# Values estimated by a neural network for materials that may not exist

At the ML-r²SCAN+rVV10 level, glassy Ge<sub>0.12</sub>As<sub>0.24</sub>Te<sub>0.53</sub>Se<sub>0.11</sub> (remark: a learned potential made the glass) shows a Young's modulus of 18.9 GPa.
According to ML-r²SCAN+rVV10 with HSE06 band edges, the Ba<sub>2</sub>In<sub>2</sub>O<sub>5</sub> (100) (Ima2)/Ca<sub>4</sub>As<sub>2</sub>O (001) (I4/mmm) heterojunction has a valence band discontinuity ΔE<sub>v</sub> (positive if higher in Ba<sub>2</sub>In<sub>2</sub>O<sub>5</sub>) of -0.84 eV.
At the ML model of a learned potential level, glassy SiTaO<sub>x</sub>N<sub>y</sub> (Si:Ta = 83:17, O:N = 78:22) shows a ρ<sub>mass</sub> of 3.37 g/cm³.
According to ML-r²SCAN+U and HSE06, Ti<sub>2</sub>O(BO<sub>3</sub>) [No. 62] has a high-frequency dielectric constant ε<sub>∞</sub> of 4.66.
According to ML-HSE06, glassy P<sub>0.15</sub>Te<sub>0.14</sub>Se<sub>0.71</sub> (remark: a learned potential made the glass) has an estimated bandgap energy with band tails omitted of 1.79 eV.
According to ML-r²SCAN with HSE06 band edges, Ba-site La in BaSnF6 [R-3, no. 148] (in the growth that favours it most) (remark: further charges may be stable) has a formation energy with the Fermi level at midgap of -0.81 eV.
At the ML-r²SCAN+rVV10 with HSE06 band edges level, the ScS (100) (Fm-3m)/Cu<sub>3</sub>VS<sub>4</sub> (110) (P-43m) interface (remark: this method failed a lab check) shows an n-type barrier height of 0.49 eV.
At the ML-r²SCAN+rVV10 with HSE06 band edges level, the Mo (110) (Im-3m)/ThSe<sub>2</sub> (101) (Pnma) interface (remark: this method failed a lab check) shows an n-type barrier height of 0.08 eV.
At the ML-HSE06 + SOC level, the In<sub>0.1875</sub>Al<sub>0.125</sub>Ga<sub>0.6875</sub>As<sub>0.6875</sub>P<sub>0.3125</sub>–AlP heterointerface, pseudomorphic on GaSb(110) (remark: this method failed a lab check) shows a conduction band discontinuity ΔE<sub>c</sub> (positive if higher in AlP) of 0.31 eV.
At the ML-r²SCAN with HSE06 band edges level, substitutional silver on the yttrium site (AgY) in YSi<sub>3</sub>N<sub>5</sub> [No. 19] (in the growth that favours it most) (remark: further charges may be stable) shows a formation energy with the Fermi level at midgap of 2.90 eV.
At the ML-r²SCAN+rVV10 level, C<sub>8</sub>H<sub>16</sub>O<sub>4</sub> [No. 79] shows an average electron effective mass of 1.78 m0.
According to an ML model of a dielectric-dependent hybrid + SOC, the β-Al<sub>0.75</sub>In<sub>0.25</sub>GaO<sub>3</sub>–β-AlGaO<sub>3</sub> heterointerface, pseudomorphic on β-In<sub>0.25</sub>Ga<sub>1.75</sub>O<sub>3</sub>(010) (remark: this method failed a lab check) has a conduction band discontinuity ΔE<sub>c</sub> (positive if higher in β-AlGaO<sub>3</sub>) of 0.50 eV.
According to ML-r2SCAN, a neutral missing nitrogen atom (VN) in Ca<sub>3</sub>GaN<sub>3</sub> [No. 176] (N-rich) has a defect formation energy of 1.75 eV.
At the ML-r2SCAN level, RbMg(CO<sub>3</sub>)F [No. 189] shows an ε<sub>s</sub> of 6.08.
At the ML-r2SCAN level, Sc<sub>4</sub>ZnZr [No. 12] shows a formation energy from the elements of -0.08 eV per atom.
According to ML-r2SCAN, FeReRhSi [No. 216] has an estimated band gap of 0.00 eV.